Surrogate-model predictions

Within estimated r2SCAN+rVV10, R-3m Pt2Te3(0001) on Fm-3m Au(100) is found to have an ideal work of separation (W$_{sep}$) of 1.16 J/m^2.

face-centered cubic Al(111) on top of tetragonal TaP(001) was studied in estimated r2SCAN+rVV10, where its ideal work of separation (W$_{sep}$) equals 4.08 J/m^2.